About these data: all values are estimated by a machine-learned model of the named method and are neither calculated nor measured. Some random noise has been added.

[estimated r²SCAN] The impurity-modified work of separation for an interface holding 1/2 ML of phosphorus between copper(111) and tugarinovite-structured molybdenum dioxide (010) (remark: not checked against measurements) is 0.1 J/m2.
Checked the estimated r2SCAN+rVV10 work of separation after relaxation for the cobalt(0001)-on-orthorhombic perovskite-structured lanthanum scandate (100) interface carrying nitrogen at an areal density of 4.4 nm^-2 (remark: this method failed a lab check: a work of adhesion's change between two substrates) and got 1.28 J/m2.
Going by estimated HSE06, the binding energy of the complex for neutral defects (energy released on pairing) for Cl on O's site next to interstitial F in monoclinic ZrO2 (P21/c) should be 3.5 eV.
When the Cu_{i}–Na_{i} center in alpha-Al2O3 is treated with estimated HSE06, the binding energy of the complex (positive means attraction) for neutral pair from neutral constituents is 0.5 eV.
The estimated HSE06 functional places the binding energy (positive if they attract) (between neutral defects) for a complex of vanadium at an interstitial site and Ta at the Ge position in zinc-blende SiGe (F-43m, chemically ordered alloy) at about 1.35 eV.
Question: For the silver(111)/Ca-terminated orthorhombic perovskite-structured calcium stannate (010) interface with a sheet density of 1.1e15 hydrogen atoms per cm² (remark: not checked against measurements), what is the work of separation after relaxation in estimated r²SCAN? Answer: 0.81 J/m2.
If you need the minimum segregation energy (interface minus semiconductor interior, at the most favourable site) for a single hydrogen interstitial where molybdenum meets germanium(100) (remark: an idealized interface), estimated r²SCAN gives -1.13 eV.
